Estimated by a model fitted to DFT

TmAu(100) grown on chromium tetraboride (100) by ML-r2SCAN+rVV10 → work of separation W_sep 4.1 J/m²
LuRh2(111) grown on molybdenum diphosphide (010) by ML-r2SCAN+rVV10 → work of separation W_sep 3.5 J/m²
Pnnm CuSe2(010) on Pm-3m RuAl(110) by ML-r2SCAN+rVV10 → work of separation W_sep 2.2 J/m²
Pmn21 Cu2MgSiS4(010) on Fm-3m CaO(100) by ML-r2SCAN+rVV10 → work of separation W_sep 0.4 J/m²
Pm-3m TiTc(100) on Pm-3m SmRh(100) by ML-r2SCAN+rVV10 → work of separation W_sep 4.7 J/m²
MgAu(100) grown on platinum silicide (101) by ML-r2SCAN+rVV10 → work of separation W_sep 2.7 J/m²
SrHg(111) grown on barium stannate (100) by ML-r2SCAN+rVV10 (remark: this method failed a lab check: work of separation) → work of separation W_sep 2.4 J/m²
La2BiO2(101) grown on copper monotelluride (001) by ML-r2SCAN+rVV10 → work of separation W_sep 0.8 J/m²
dicobalt silicide (100) grown on magnesium ditelluride (110) by ML-r2SCAN+rVV10 (remark: this method failed a lab check: work of separation) → work of separation W_sep 2.4 J/m²
platinum(100) grown on Co2FeGa(111) by ML-r2SCAN+rVV10 → work of separation W_sep 4.9 J/m²
R-3m NaScO2(0001) on Cmc21 Mg2PN3(100) by ML-r2SCAN+rVV10 → work of separation W_sep 1.2 J/m²
tantalum nitride (10-10) [P-62m] grown on tantalum diarsenide (10-1) by ML-r2SCAN+rVV10 → work of separation W_sep 2.3 J/m²
beryllium(0001) grown on Hf5Si3(0001) by ML-r2SCAN+rVV10 → work of separation W_sep 3.1 J/m²
CoPt(001) grown on Co2AlSi2(01-11) by ML-r2SCAN+rVV10 → work of separation W_sep 4.6 J/m²
platinum ditelluride (0001) grown on indium phosphide (111)A by ML-r2SCAN+rVV10 (remark: this method failed a lab check: work of separation) → work of separation W_sep 0.7 J/m²
rutile-structured tin dioxide (100) covered by rhodium(001) by ML-r2SCAN+rVV10 (remark: this method failed a lab check: a work of adhesion's change between two substrates) → work of separation W_sep 2.1 J/m²
platinum manganese (001) grown on HfIr3(111) by ML-r2SCAN+rVV10 → work of separation W_sep 4.7 J/m²
monoclinic molybdenum dioxide (010) grown on hafnium disulfide (0001) by ML-r2SCAN+rVV10 (remark: this method failed a lab check: work of separation) → work of separation W_sep 0.2 J/m²
I41/amd Mo2N(001) on Fd-3m Ti2C(100) by ML-r2SCAN+rVV10 → work of separation W_sep 5.2 J/m²
NdPt2(110) grown on BaAu2P4(001) by ML-r2SCAN+rVV10 (remark: this method failed a lab check: work of separation) → work of separation W_sep 2.3 J/m²
niobium-tin(100) grown on Pd7Se2(10-1) by ML-r2SCAN+rVV10 → work of separation W_sep 4.1 J/m²
cadmium(0001) grown on LaZn5(10-10) by ML-r2SCAN+rVV10 → work of separation W_sep 1.8 J/m²
Zr3Si(110) grown on cobalt aluminide (110) by ML-r2SCAN+rVV10 → work of separation W_sep 3.8 J/m²
Mo-terminated rhombohedral MoB2-structured molybdenum diboride (0001) covered by calcium(001) by ML-r2SCAN+rVV10 (remark: this method has passed no lab check, and failed one on pairs that react) → work of separation W_sep 2.1 J/m²
gallium selenide (0001) [P6_3/mmc] grown on cubic gallium nitride (111)A by ML-r2SCAN+rVV10 → work of separation W_sep 0.2 J/m²
P-3m1 SrMg2Sb2(10-11) on P3121 GaPO4(0001) by ML-r2SCAN+rVV10 → work of separation W_sep 1.8 J/m²
Fm-3m Co2MnGa(100) on R-3m PdCoO2(01-15) by ML-r2SCAN+rVV10 → work of separation W_sep 3.9 J/m²
Cu3Al(021) grown on scandium trialuminide (100) by ML-r2SCAN+rVV10 → work of separation W_sep 2.7 J/m²
Cmcm FeAl6(001) on Ibam Ti6Ge5(011) by ML-r2SCAN+rVV10 → work of separation W_sep 3.1 J/m²
bismuth oxytelluride (103) grown on BaZrN2(001) by ML-r2SCAN+rVV10 → work of separation W_sep 0.9 J/m²
chrome carbide (001) grown on rhodium(III) oxide (001) by ML-r2SCAN+rVV10 (remark: this method failed a lab check: work of separation) → work of separation W_sep 4.4 J/m²
CuMnAs(001) grown on hafnium carbide (100) by ML-r2SCAN+rVV10 → work of separation W_sep 2.5 J/m²